Machine-learning estimates, not calculations

formula & theory & remark & work per unit area to separate the interface into two free surfaces [J m⁻²] \\
\hline
F-43m LiAlSi(110) on I-42d SiO2(100) & surrogate r2SCAN+rVV10 & - & 1.89 \\
Pd(111)/BaSiF6(11-20) & surrogate r2SCAN+rVV10 & this method failed a lab check: work of separation & 0.42 \\
P63/mmc Co(0001) on Fm-3m Au(100) & surrogate r2SCAN+rVV10 & - & 3.29 \\
Si2CN4(100)/Sr4P2O(001) & surrogate r2SCAN+rVV10 & - & 1.21 \\
CoGa3(111)/WSi2(101) & surrogate r2SCAN+rVV10 & - & 2.57 \\
LaZn(111)/Ir(111) & surrogate r2SCAN+rVV10 & - & 3.62 \\
Fm-3m Pb(100) on Fm-3m Fe3Al(110) & surrogate r2SCAN+rVV10 & - & 1.8 \\
IrO2(101)/InPS4(100) & surrogate r2SCAN+rVV10 & this method failed a lab check: work of separation & 0.99 \\
Hf(0001)/TiIr3(100) & surrogate r2SCAN+rVV10 & - & 6.57 \\
NbIr(100)/KCl(100) & surrogate r2SCAN+rVV10 & this method failed a lab check: work of separation & 0.62 \\
TaN(10-11) (P-62m)/LaMg3(100) & surrogate r2SCAN+rVV10 & - & 2.52 \\
P4/nmm CaHBr(001) on P-4m2 CdZnTe2(001) [zincblende (100)] & surrogate r2SCAN+rVV10 & - & 0.16 \\